Surrogate-model predictions

Pnma Fe3C(110) on Fm-3m PaN(111); ML-estimated r2SCAN+rVV10; work of separation (WoS): 4 J/m2
F-43m CuI(111)B on R-3m Bi2Se3(0001); ML-estimated r2SCAN+rVV10; work of separation (WoS): 0.24 J/m2
film of I4/mmm K2UO4(001) on Fm-3m NaF(100); ML-estimated r2SCAN+rVV10; work of separation (WoS): 0.29 J/m2
Mg(0001) on CaWO4(112) (scheelite structure); ML-estimated r2SCAN+rVV10 (remark: this method failed a lab check: a work of adhesion's change between two substrates); interfacial cleavage energy: 0.63 J/m2
film of Pm-3m YZn(100) on Pm-3m TiRu(100); ML-estimated r2SCAN+rVV10; work of separation (WoS): 4.23 J/m2
R-3 BiI3(01-12) on R-3m Sb2Te3(0001); ML-estimated r2SCAN+rVV10; work of separation (WoS): 0.21 J/m2
film of Pm-3m Sc3InN(100) on Fm-3m NbN(100); ML-estimated r2SCAN+rVV10; work of separation (WoS): 3.91 J/m2
Fm-3m Ag(111) on Fd-3m ZrMo2(110); ML-estimated r2SCAN+rVV10; work of separation (WoS): 2.83 J/m2
film of P4/nmm CaHCl(001) on Pa-3 RuSe2(100); ML-estimated r2SCAN+rVV10; work of separation (WoS): 0.26 J/m2
film of P4_132 Nb3Al2C(100) on Fm-3m SrO(100); ML-estimated r2SCAN+rVV10 (remark: this method failed a lab check: work of separation); work of separation (WoS): 1.58 J/m2
film of Fm-3m TaN(100) on Imma BaAg2(121); ML-estimated r2SCAN+rVV10; work of separation (WoS): 1.14 J/m2
film of Fm-3m Pd(111) on P4/nmm CuMnAs(001); ML-estimated r2SCAN+rVV10; work of separation (WoS): 3.94 J/m2
film of P6_3/mmc Co(0001) on R-3m KErTe2(11-20); ML-estimated r2SCAN+rVV10 (remark: this method failed a lab check: work of separation); work of separation (WoS): 1.37 J/m2
Cu(001) on FeB-type HfSi(111); ML-estimated r2SCAN+rVV10 (remark: this method has passed no lab check, and failed one on pairs that react); interfacial cleavage energy: 3.01 J/m2
film of Fm-3m Ir(100) on Fd-3m MgCu2(100); ML-estimated r2SCAN+rVV10; work of separation (WoS): 4.31 J/m2
film of F-43m BAs(111)A on Fm-3m BaTe(100); ML-estimated r2SCAN+rVV10; work of separation (WoS): 0.47 J/m2
film of R3m NiS(11-20) on Cmcm CrB(021); ML-estimated r2SCAN+rVV10; work of separation (WoS): 3.94 J/m2
film of Pm-3m FeCo(110) on P6/mmm YSi2(10-10); ML-estimated r2SCAN+rVV10; work of separation (WoS): 3.26 J/m2
film of Fm-3m Pd(100) on P4_2/mnm V8N(100); ML-estimated r2SCAN+rVV10; work of separation (WoS): 5.35 J/m2
film of Fm-3m VH2(110) on P6_3/mmc Ti(10-11); ML-estimated r2SCAN+rVV10; work of separation (WoS): 3.87 J/m2
film of Pm-3m LaPd3(110) on Fm-3m YB12(110); ML-estimated r2SCAN+rVV10; work of separation (WoS): 3.34 J/m2
film of Pm-3m ErMg(110) on F-43m Li2AgSb(110); ML-estimated r2SCAN+rVV10 (remark: this method failed a lab check: work of separation); work of separation (WoS): 1.67 J/m2
film of Fm-3m Cs2GeF6(111) on Fm-3m Rb2Se(111); ML-estimated r2SCAN+rVV10; work of separation (WoS): 0.2 J/m2
film of P-3m1 TiTe2(0001) on Fd-3m LaPt2(100); ML-estimated r2SCAN+rVV10; work of separation (WoS): 1.39 J/m2